GaAs0.3125Sb0.6875/Al0.3125Ga0.6875As0.5625Sb0.4375 on GaAs(001) / ML-HSE06 + SOC (remark: this method failed a lab check) / conduction band offset Ec(second layer) − Ec(first layer) 0.13 eV
(100)-oriented intermetallic Fe2TiAu surface in Fm-3m, cubic / ML-r2SCAN meta-GGA / ΔE_H* (r2SCAN) -0.68 eV
yttrium vanadium oxide (Y9V3O2) in P-3m1, trigonal, (20-21) surface / ML-r2SCAN meta-GGA / specific surface energy 1.13 J/m2
BeHgP4Si2 in I-4, tetragonal / ML-r²SCAN and r²SCAN+rVV10 / clamped-ion dielectric permittivity ε(∞) 10.3
junction between strontium hafnate and SrZr0.5Hf0.5O3 on a (001) SrSn0.5Ti0.5O3 substrate / an ML model of a dielectric-dependent hybrid + SOC (remark: this method failed a lab check) / conduction band offset Ec(second layer) − Ec(first layer) -0.28 eV
intermetallic Pa2Cu4Pd3 in C2/m, monoclinic / ML-r2SCAN meta-GGA / plasma frequency 3.06 eV
MgCd3Se4 in P-43m, (110) surface / an ML model of the study of adsorption in HSE06 (starting from r²SCAN's structures) / adsorption energy E_ads of H at the HSE06 level 1.40 eV
Mg3Ti2O7 in Cmc21 / ML-r2SCAN meta-GGA / optical dielectric constant calculated with r2SCAN 4.75
lithium bismuth fluoride (Li3BiF8) in C222, orthorhombic / ML-r2SCAN meta-GGA / predicted energy gap 2.85 eV
cubic magnesium ditelluride (100) on top of tetragonal zinc germanium phosphide (110) / ML-r²SCAN+rVV10 (remark: this method failed a lab check) / work of separation per unit area 0.59 J/m2
Cs2CoSc4O14·2H2O in P-1 / ML-r²SCAN+U (remark: without LO-TO splitting) / highest optical phonon frequency at Γ 3775 cm⁻¹
Al3B4NdS12 in R32, rhombohedral / ML-HSE06 hybrid DFT / clamped-ion dielectric permittivity ε(∞) 5.28